Machine-learning estimates, not calculations

{"formula": "Pnma PtSi(100) on P63/mmc Ti2InN(0001)", "xc": "estimated r2SCAN+rVV10", "work of separation [J/m²]": 4.45}